# Learned estimates of DFT results (not first-principles results)

formula	space group	system	functional	remark	result
Zr2Pb(AsO4)2	R-3m	(10-11) surface	ML-GGA-PBEsol	-	surface energy 0.5 J/m²
Ag2CdSnS4	I-42m	Sb on Sn's site, in the growth that favours it most	ML-r2SCAN+rVV10 with HSE06 band edges	further charges may be stable	formation energy with Fermi level in mid gap 0.6 eV